Estimated by a model fitted to DFT

We ran estimated r2SCAN+rVV10 on body-centered tetragonal In (101) covered by L21 Co2FeAl (111) and found that its work of separation per unit area is 2.4 J m⁻². When ε-Cu15Si4 (100) covered by cubic ErSb (100) is calculated with estimated r2SCAN+rVV10, the work of separation per unit area is 1.8 J m⁻². When pyrite-type PtAs2 (110) covered by rhombohedral KTbS2 (10-14) is calculated with estimated r2SCAN+rVV10, the work of separation per unit area is 0.7 J m⁻². We ran estimated r2SCAN+rVV10 on Fd-3m YIr2(100) on R-3c LaCuO3(11-20) and found that its work of separation per unit area is 3.8 J m⁻². When L12 NbRh3 (111) covered by hexagonal Be (10-11) is calculated with estimated r2SCAN+rVV10, the work of separation per unit area is 4.8 J m⁻². When cubic TaN (100) covered by hexagonal Mg (10-11) is calculated with estimated r2SCAN+rVV10, the work of separation per unit area is 1.8 J m⁻². When rock-salt TmN (100) covered by cubic SrHg (110) is calculated with estimated r2SCAN+rVV10 (remark: this method failed a lab check: work of separation), the work of separation per unit area is 1.2 J m⁻². We ran estimated r2SCAN+rVV10 on Pmmn Ag3Sn(100) on Immm Sr2PdO3(001) (remark: this method failed a lab check: work of separation) and found that its work of separation per unit area is 0.7 J m⁻². When hexagonal MoC (11-20) covered by orthorhombic RuB2 (110) is calculated with estimated r2SCAN+rVV10, the work of separation per unit area is 4.3 J m⁻². When hexagonal ZrB2 (0001) covered by cubic Nb3Sn (100) is calculated with estimated r2SCAN+rVV10, the work of separation per unit area is 4.8 J m⁻². When Pnna BiNbO4(100) on P42/mnm MnF2(101) is calculated with estimated r2SCAN+rVV10, the work of separation per unit area is 1 J m⁻². We ran estimated r2SCAN+rVV10 on tetragonal ZrO2 (001) covered by L-Mg2NF (001) and found that its work of separation per unit area is 1 J m⁻². When rhombohedral YOF (0001) covered by cubic GaN (111)A is calculated with estimated r2SCAN+rVV10, the work of separation per unit area is 1.4 J m⁻². When cubic Ge (111) covered by C49 ZrSi2 (001) is calculated with estimated r2SCAN+rVV10 (remark: this method failed a lab check: work of separation), the work of separation per unit area is 1.8 J m⁻². When Fm-3m LiF(100) on F-43m ScPtSb(100) is calculated with estimated r2SCAN+rVV10, the work of separation per unit area is 0.4 J m⁻². When I4/mmm NbPd3(101) on Pnma Co2Si(001) is calculated with estimated r2SCAN+rVV10, the work of separation per unit area is 5.1 J m⁻².